# ML estimates for possibly hypothetical materials (not calculations)

According to ML-HSE06, a P-site vacancy (V_{P}) in Ca5B2P6 (Pbam) (remark: further charges may be stable) has a transition level ε(0/-) measured from the VBM of 1.1 eV. At the ML-r2SCAN with HSE06 band edges level, NiAs2 on top of AlP(110) (remark: this method failed a lab check) shows a φ_Bn of 0.9 eV. At the ML-r2SCAN+rVV10 level, Si24.1Hf7.8Te3.5O51.6N12.9 glass (remark: a learned potential made the glass) shows a Young's modulus E of 96 GPa. At the ML-r2SCAN+rVV10 level, C6H5N2O6Rb (P21/c) shows an effective mass of electrons of 7 m_e. According to ML-r2SCAN, SrPt6P2 (C2/m) has a K_0 of 170 GPa. At the ML-PBEsol level, Sc2Cd2Hf8N5 (P3m1) shows an estimated band gap of 0.0 eV. According to ML-r2SCAN+rVV10, the LiTaO3(11−20)–W(110) interface (remark: this method failed a lab check) has an interfacial work of separation of 2.2 J/m^2. According to ML-r2SCAN+rVV10 with HSE06 band edges, an O atom occupying a Te lattice site (O_{Te}) in InGeTe3 (P-31m) (at the chemical potential limit most favorable to the defect) (remark: further charges may be stable) has a formation energy with the Fermi level at midgap of 1.6 eV. At the ML model of the study of adsorption in HSE06 (starting from r2SCAN+rVV10's structures) level, the (001) surface of Ag2LaSi2 (I4/mmm) shows a HSE06 ΔE_ads(O) of -0.9 eV. According to ML-r2SCAN, the (0 0 1) Al6Zn2Pt surface (Immm) has a work function Φ of 4.4 eV. According to ML-r2SCAN+rVV10, Sb2O5 (Pnma) (remark: without LO-TO splitting) has a highest phonon wavenumber at q = 0 (without LO–TO splitting) of 888 cm^-1. According to ML-r2SCAN, RhSc6Te2 (P-62m) has a ΔE_f of -0.9 eV atom⁻¹. According to ML-r2SCAN+rVV10, the (1 1 0) Zn2TeO surface (Pna21) has an ionization potential (IP) of 5.6 eV. According to ML-HSE06, the (110) surface of BaNaLi9I12 (P-1) (from the bulk band edges) has an ionization potential (IP) of 6.7 eV. According to ML-r2SCAN+rVV10, monolayer α-In2Se3 (tetrahedral In down) on Ca2N has an ideal work of separation (unrelaxed) of 3.1 J/m^2. According to ML-r2SCAN, BaNa2GeTe4 (I-42m) has a directionally averaged lattice thermal conductivity κ_l at room temperature for a monoisotopic composition (Peierls–Boltzmann equation, r2SCAN) of 0.6 W/m·K. According to ML-HSE06 + spin-orbit coupling, InAs0.25P0.75/In0.25Ga0.75Sb on GaSb(001) (remark: this method failed a lab check) has a conduction band step from InAs0.25P0.75 to In0.25Ga0.75Sb of 0.4 eV. According to ML-r2SCAN, PdNiAl2 (Cmcm) has an estimated band gap of 0.0 eV. According to ML-r2SCAN, a Rh3Zr/a-ZrO2 stack (remark: a learned potential made the glass) has a work of separation W_sep without relaxation of 2.8 J/m^2. At the ML-r2SCAN+rVV10 with HSE06 band edges level, L12 ScRh3(100) deposited on orthorhombic InVO4(001) (remark: this method failed a lab check) shows a φ_Bn of 0.8 eV. According to ML-HSE06 + spin-orbit coupling, the InxGa1−xAs (x = 0.5625)/AlxGa1−xAs (x = 0.5625) heterojunction on GaSb(001) (remark: this method failed a lab check) has a conduction band step from In0.5625Ga0.4375As to Al0.5625Ga0.4375As of 0.7 eV. According to ML-r2SCANh, Ti9Sr2Na4O22 (P213) has a static k value of 49. According to ML-r2SCAN+rVV10, Al-doped SiO2 glass (23 cation % Al) (remark: a learned potential made the glass) has a Young's modulus E of 74 GPa. At the ML-r2SCAN+rVV10 with HSE06 band edges level, rhombohedral PdCoO2(0001) deposited on cubic BP(110) (remark: this method failed a lab check) shows a φ_Bn of 1.4 eV.